These calculated values have been blurred a little, so none is exact

Q: What does approximate HSE06 give for the Ti_Hf-V_Hf complex in monoclinic HfO2 [P21/c] (remark: the host may rearrange around Ti_Hf–v_Hf(0); Ti_Hf–v_Hf can rearrange into a lower defect; the host may rearrange around v_Hf(0))?
A: The energy lowering upon pairing, Ti_Hf(0) + v_Hf(0) → Ti_Hf–v_Hf(0) is 0.44 eV.

Q: What does approximate HSE06 give for a nearest-neighbor pair of substitutional nitrogen on the oxygen sublattice and a N_O substitution in α-Al2O3 (remark: N_O–N_O(+4) may not be converged; the host may rearrange around N_O–N_O(+4))?
A: The binding energy for N_O(+2) + N_O(+2) → N_O–N_O(+4) is 2.31 eV.

Q: What does approximate HSE06 give for the first-neighbour pair formed by C substituting for O and Al on the Zr sublattice in m-ZrO2?
A: The binding energy evaluated at mid-gap is 3.19 eV.